Please note that all values here are machine-learned estimates of the indicated method's results, not actual calculations or measurements. Some random noise has been added.

The estimated r2SCAN functional places the work of separation for In(101)/Ta-ended ε-Fe2N-type Ta2N(0001) with 2.5 O atoms per square nanometre between film and substrate (remark: not checked against measurements) at about 1.8 J/m2.
For the relaxed work of separation (impurity left on the energetically preferred surface) for the In(101)/Mo-ended Mo2B(001) (CuAl2 structure) interface with B at an areal density of 13.6 nm^-2 (remark: not checked against measurements), the estimated r2SCAN value is 1.4 J/m².
For In(101) in contact with TaN(110) (rock salt structure) across an interface containing N at 8.3 atoms per nm² (remark: this method has passed no lab check, and failed one on pairs that react), the work of separation (relaxed, with the impurity staying on whichever surface gives the lower energy) at the estimated r2SCAN+rVV10 level of theory is 0.46 J/m2.
The estimated r2SCAN result for the interfacial work of separation of N-ended Ta2N(-12-11) (ε-Fe2N structure) covered first with 3.9 atoms/nm² of F and then with Li(110) (remark: not checked against measurements) is 2.2 J/m2.
Note that the estimated r2SCAN separation energy per unit area (after relaxation, impurity kept on the side that minimizes the energy) for TiO2-ended SrTiO3(001) (cubic perovskite structure) coated with Pb(001), with 5.8 atoms/nm² of Si at the boundary (remark: not checked against measurements) is about 0.6 J/m².
In the estimated r2SCAN+rVV10 description of a layer of Ti(0001) on a substrate of rhombohedral trifluoride-type AlF3(10-10) with 5.0 atoms/nm² of F sandwiched between them (remark: this method failed a lab check: a work of adhesion's change between two substrates), the relaxed separation energy per unit area is 0.95 J/m².
The table lists the estimated r2SCAN relaxed separation work for Sn(100) deposited over F at a dose of 2.4e14 cm^-2 on β-gallia-type Ga2O3(100) (remark: not checked against measurements) as 0.1 J/m².
Evaluating the relaxed separation work for Os(0001) in contact with delafossite-type PtCoO2(01-12) across an interface containing 7.2e14 F atoms per square centimetre (remark: this method has passed no lab check, and failed one on pairs that react) with estimated r2SCAN+rVV10 gives 1.7 J/m².
For a layer of NiAl(110) on a substrate of fluorite-type NiSi2(110) with 8.8 Cr atoms per square nanometre sandwiched between them (remark: this method has passed no lab check, and failed one on pairs that react), we find the estimated r2SCAN+rVV10 relaxed separation work to be 2.9 J/m².
Within estimated r2SCAN+rVV10, the relaxed work of separation (cost per unit area of detaching the film, with the impurity on the more favourable face) for SiC(110) (zinc blende structure) coated with TiN(001), with H at 8.4 atoms per nm² at the boundary (remark: this method failed its lab check) comes to 0.95 J/m2.
For a system consisting of the interface between Cu(001) and wurtzite-type ZnO(10-10) containing Cl at 8.0 atoms per nm² (remark: this method failed a lab check: a work of adhesion's change between two substrates), the estimated r2SCAN+rVV10 separation energy per unit area (after relaxation, impurity kept on the side that minimizes the energy) is about 0.59 J/m².
For the relaxed work of separation (cost per unit area of detaching the film, with the impurity on the more favourable face) of Mg(0001) bonded to B-ended aluminium diboride-type MgB2(0001) with F at a dose of 1.1e15 cm^-2 in between (remark: this method has passed no lab check, and failed one on pairs that react), estimated r2SCAN+rVV10 yields 3.9 J/m².
With exchange and correlation described by estimated r2SCAN, the work of separation (relaxed separated slabs minus the joined interface, per unit area, with the impurity on its preferred side) for Pd(001) on SrMoO3(110) (cubic perovskite structure) with 10.1 Al atoms per square nanometre between them (remark: not checked against measurements) is 2.00 J/m².
The estimated r2SCAN value of the relaxed film-substrate work of separation for CuAu(101) on rock salt-type TaC(001) with S at a dose of 1.3e15 cm^-2 where the two meet (remark: not checked against measurements) is 0.6 J/m2.
The predicted work of separation (relaxed separated slabs minus the joined interface, per unit area, with the impurity on its preferred side) for the TiAl(101)/ZrO2-ended BaZrO3(001) (cubic perovskite structure) interface after the addition of 8.0e14 atoms/cm² of B (remark: not checked against measurements), using estimated r2SCAN, is 1.19 J/m².
In estimated r2SCAN+rVV10, the work of separation (relaxed, with the impurity staying on whichever surface gives the lower energy) associated with Pb(001)/TiO2-ended SrTiO3(001) (cubic perovskite structure) with O impurities at 5.8e14 cm⁻² between film and substrate (remark: this method failed a lab check: a work of adhesion's change between two substrates) is 1.0 J/m2.
Applied to the W(110)/δ-MoN-type MoN(10-11) interface with N at 1/4 monolayer coverage (remark: not checked against measurements), estimated r2SCAN gives the relaxed separation work as about 3.3 J/m2.
